Machine-learning estimates, not calculations

## Sc (0001)/C49-type TiSi₂ (111)
surrogate r2SCAN+rVV10 results
remark: this method has passed no lab check, and failed one on pairs that react
work of separation: 3.44 J/m^2

## TiGe₂ (001) grown on Er (0001)
surrogate r2SCAN+rVV10 results
work of separation: 2.99 J/m^2

## Ba₂MgWO₆ (100) grown on CaS (100)
surrogate r2SCAN+rVV10 results
work of separation: 1.55 J/m^2

## La(111) on ZnTiO3(0001) (ilmenite structure)
surrogate r2SCAN+rVV10 results
remark: this method failed a lab check: a work of adhesion's change between two substrates
work of separation: 2.21 J/m^2